Predictions of a model fitted to DFT for known or invented materials (not simulated directly):

ML-r²SCAN+rVV10 predicts that a ZrTe2 contact to 1L WS2 has a unrelaxed work of separation of 0.27 J/m².

ML-r2SCAN gives a (001)-oriented Ag4Ca3Br10 surface (P-1, no. 2) an ionization potential of 6.87 eV.

an ML model of the study of adsorption in HSE06 (starting from r²SCAN's structures) gives a (110)-oriented SnPtLi surface (P213, no. 198) an adsorption energy of H2O by HSE06 of -0.65 eV.

ML-r2SCAN gives a (0001)-oriented TbNa3Te3 surface (R-3, no. 148) (remark: 4f levels left out) an ionization potential of 3.97 eV.

ML-HSE06+SOC predicts that the In0.125Ga0.875As0.5625P0.4375/Zn0.125Mg0.875S0.375Te0.625 heterojunction, (001) orientation, at the in-plane lattice constant of InAs (remark: this method failed a lab check) has an electron barrier from the first layer into the second of 1.12 eV.

ML-r²SCAN with HSE06 band edges predicts that LaSi2/diamond(110) (remark: this method failed a lab check) has an electron barrier of 4.18 eV.

ML-r²SCAN+rVV10 gives ZrN(001) with a CuAu(101) overlayer (remark: this method failed a lab check) a work of separation of 2.35 J/m².

ML-r²SCAN+U gives the Al_Ba + Ba_Al antisite pair in Al2BaO4 (P1, no. 1) (charge: 0) an energy to exchange two nearby atoms of 4.69 eV.